All values below are estimates from a machine-learned model of what the named method would give, not calculations or measurements. Some random noise has been added.

Here the pairing energy (positive if bound) for neutral pair from neutral constituents for a vacancy on the Zn sublattice complexed with a Fe atom occupying a Zn lattice site in zinc blende ZnS (No. 216) is given by ML-hybrid DFT (HSE06) as 3.34 eV.
What does ML-hybrid DFT (HSE06) give for the trapping energy (energy released when the neutral cluster binds one more neutral interstitial) of a vacant site bordered by two N in substitutional positions in diamond cubic Si (Fd-3m) with palladium at an interstitial site attached? 2.5 eV.
According to ML-DFT (r2SCAN), the work of separation (relaxed, with the impurity staying on whichever surface gives the lower energy) for a film of Ca (001) on ScB₂ (101̄1) with 2.4 atoms/nm² of hydrogen at the interface (remark: not checked against measurements) equals 1.4 J/m2.
The value we adopt for the ML-DFT (r2SCAN) dopant segregation energy (positive if the dopant prefers the semiconductor interior to every interface site) of the Ag_i defect at the PdGa₅/Si (110) interface (remark: an idealized interface) is -2.26 eV.
System: a Bi_Zn-H_O pair in IGZO (InGaZnO₄) (P2/m, monoclinic, atomically ordered alloy); functional: ML-hybrid DFT (HSE06); binding energy (positive if they attract) (between neutral defects): 1.9 eV.
Property: binding energy (positive if they attract) (between neutral defects); system: sodium on a lattice site neighboring strontium on a lattice site in Si-I; ML-hybrid DFT (HSE06) value: about 3.18 eV.
Density functional theory with ML-r²SCAN+rVV10 puts the film-substrate work of separation (including relaxation, with the impurity remaining on the surface where it is more stable) for a layer of Sb (0001) on a substrate of β-gallia-structured Al₂O₃ (100) with 1.0e15 atoms/cm² of silicon sandwiched between them (remark: this method failed a lab check: a work of adhesion's change between two substrates) at 0.3 J/m2.
The short answer is that the ML-r²SCAN+rVV10 work of separation (relaxed separated slabs minus the joined interface, per unit area, with the impurity on its preferred side) for an overlayer of Rh (111) on ZnO (101̄0) with 1/3 ML of carbon at the buried interface (remark: this method failed a lab check: a work of adhesion's change between two substrates) is about 1.8 J/m2.
Based on ML-r²SCAN+rVV10, the film-substrate work of separation (including relaxation, with the impurity remaining on the surface where it is more stable) for the Pd (111)/MoC (101̄0) stack with carbon at 7.3 atoms per nm² between the layers (remark: this method has passed no lab check, and failed one on pairs that react) is estimated at 3.6 J/m2.
In this work, the interstitial-to-cluster binding energy for the complex formed when the Ni_i defect joins a vacant site bordered by two Be in substitutional positions in diamond cubic Si (Fd-3m, cubic) (remark: all defects neutral) at the ML-hybrid DFT (HSE06) level is 2.1 eV.
In the case of TaC (001) covered first with manganese at 8.8 atoms per nm² and then with CuAu (101) (remark: not checked against measurements), the work of separation from ML-DFT (r2SCAN) is 2.7 J/m2.
We consider a chromium dopant on a calcium site complexed with a molybdenum interstitial defect in cubic calcium difluoride, for which the ML-hybrid DFT (HSE06) binding energy of the complex for neutral defects (> 0 is attractive) is 4.40 eV.
